Predictions of a model fitted to DFT for possibly hypothetical materials.

Sn(100) bonded to MgF2(110) (rutile structure) | ML-r2SCAN+rVV10 with HSE06 band edges | Schottky barrier to the conduction band 2.65 eV